Predictions of a model fitted to DFT for possibly hypothetical materials.

crystal & symmetry & case & functional & E_vac − EF [eV] \\
\hline
ScCoGe & Pnma & (111) surface & ML-r2SCAN meta-GGA & 3.74 \\